Compound; Method; n-type Schottky barrier [eV]
CuAu(101)/HfO2(−111) (baddeleyite type) interface; ML-r2SCAN+rVV10 with HSE06 band edges; 2.19
Cd(0001) on TiO2-ended BaTiO3(001) (cubic perovskite structure); ML-r2SCAN+rVV10 with HSE06 band edges; -0.05
Ni(001)/rock salt-type SrO(001) interface; ML-r2SCAN+rVV10 with HSE06 band edges; 2.12
Cu(001) on MgSiN2(100) (β-NaFeO2 structure); ML-r2SCAN+rVV10 with HSE06 band edges; 3.26
Hf(0001)/thortveitite-type Sc2Si2O7(110) interface; ML-r2SCAN+rVV10 with HSE06 band edges; 1.34
TiN(001) on CaWO4(001) (scheelite structure); ML-r2SCAN+rVV10 with HSE06 band edges; 0.58
Ni(001)/B-type pentoxide-type Nb2O5(100) interface; ML-r2SCAN+rVV10 with HSE06 band edges; 0.56
Sn(100)/rutile-type MgF2(110) interface; ML-r2SCAN+rVV10 with HSE06 band edges; 2.65
In(101)/Al2O3(100) (β-gallia type) interface; ML-r2SCAN+rVV10 with HSE06 band edges; 2.43
TiN(001)/orthorhombic perovskite-type LaGaO3(010) interface; ML-r2SCAN+rVV10 with HSE06 band edges; 1.81
Hf(0001)/SrO-terminated cubic perovskite-type SrTiO3(001) interface; ML-r2SCAN+rVV10 with HSE06 band edges; 0.00
TiAl(101)/HfO2(111) (baddeleyite type) interface; ML-r2SCAN+rVV10 with HSE06 band edges; 1.38